Estimates, from a fitted model

For each compound: ML-estimated band gap E_g [eV]; ML-estimated compression modulus [GPa]; ML-estimated enthalpy of formation ΔH_f [eV/atom]; ML-estimated thermal conductivity [W/(m K)]; ML-estimated static relative permittivity
CsRbNbAgS4 2.60, 17.3, -1.1, 0.65, 7.6
K₀.₉₅H₀.₀₅AlO₂ 6.30, 77, -2.9, 3.38, 8.0
Sc₂MgO₄ 5.87, 166, -3.7, 11.5, 12.9
TmBiO₃ 2.91, 90, -2.6, 1.50, 33.2
CaCdTe2 1.94, 37.1, -1.1, 1.06, 17.0
Mn0.5Co0.5Re2O8 2.48, 42.9, -1.7, 2.50, 8.0
K3.76Na0.24Hf3S15 2.53, 28.3, -1.3, 1.41, 9.8
HV3O8 2.10, 69, -2.2, 2.86, 18.8
BaNaFe5O9 2.01, 108, -1.9, 3.52, 14.6
monoclinic Ca₀.₉₆Cd₀.₀₄FeF₅ (P2₁/c) 3.90, 48.3, -3.2, 2.92, 7.4
Ge₀.₇Hf₀.₃SO 3.59, 32.4, -1.6, 3.18, 8.4
Li₅GaS₄ 3.92, 43.1, -1.4, 3.97, 8.7
MgNb1.6Ta0.4O6 4.03, 163, -3.0, 2.43, 23.0
tetragonal Na₂CdGeS₄ (I4̄) 2.93, 32.9, -1.0, 1.73, 9.0
Ge₀.₁₇Te₀.₂Pb₀.₈₃Se₀.₈ 0.31, 43.2, -0.43, 0.58, 196
SiO0.8S1.2 5.22, 24.4, -1.7, 6.6, 5.3
Cu₈InSe₆ 0.98, 66, -0.26, 0.86, 13.5
K₂P₂PbO₇ 4.54, 41.0, -2.3, 1.21, 14.7
Ba₁.₈Eu₀.₂SiS₄ 2.43, 41.7, -1.9, 0.90, 11.8
CuCo2O3.92S0.08 0.89, 177, -1.2, 6.8, 11.6
Ga₀.₇₁Sb₁.₂₉Se₀.₀₁₅ 0.58, 47.0, -0.16, 3.43, 23.8
KLuCdS₃ 3.24, 36.1, -1.6, 1.70, 11.2
Dy1.05Tm0.95Mo2O7 0.53, 155, -2.9, 2.89, 19.3
AlCd₃AgS₅ 2.50, 60, -0.80, 1.04, 8.9